Machine-learning estimates for real and hypothetical materials (not simulated directly):

Compound & Symmetry & System & Method & Remark & Result \\
\hline
SrLuAlO4 & Aem2 & - & ML-r2SCAN meta-GGA & - & B$_0$ 164 GPa \\
SrLa$_{12}$ScIn$_{10}$(100) surface & Pca2$_1$ & - & ML-r2SCAN meta-GGA & - & work function 3.10 eV \\
In7AlBi8 & F-43m & (210) surface & ML-r²SCAN+rVV10 & - & work function 4.28 eV \\
amorphous Si50Bi33Ti10Nb7 oxide & - & - & ML-r²SCAN+rVV10 & a learned potential made the glass & E 60 GPa \\